{"compound": "FeZr₄O₉", "space_group": "P1", "method": "ML-r²SCAN+U", "Poisson's ratio": 0.326}
{"compound": "La5As4S", "space_group": "Immm", "method": "ML-r²SCAN+rVV10", "Poisson's ratio": 0.249}
{"compound": "La₂Fe₄GaSn₃", "space_group": "P4̄m2", "method": "ML-DFT (r2SCAN)", "Poisson's ratio": 0.313}
{"compound": "Hf2ZrCl3", "space_group": "Immm", "method": "ML-DFT (r2SCAN)", "Poisson's ratio": 0.253}